Surrogate-model predictions

1. α-quartz GeO2 [P3121], Sn at a site normally held by Ge and a single Sn atom replacing Ge on neighbouring sites: ML-predicted HSE06 binding energy with the Fermi level at mid-gap -0.1 eV
2. sinoite (Si2N2O), substitutional C on the N site directly beside Li on the Si sublattice: ML-HSE06 binding energy (positive if they attract) (C_N(0) + Li_Si(-1) → C_N–Li_Si(-1)) 1.06 eV
3. α-Al2O3, sulfur in place of one oxygen atom paired with interstitial copper: surrogate HSE06 reaction energy gain for S_O(0) + Cu_i(-1) → S_O–Cu_i(-1) 0.85 eV
4. wurtzite GaN [P63mc], one Zr atom in place of a host Ga atom and Ge substituting for Ga on neighbouring sites: ML-predicted HSE06 pair binding energy (Ge_Ga(+1) + Zr_Ga(+1) + e⁻ → Ge_Ga–Zr_Ga(+1)) -0.38 eV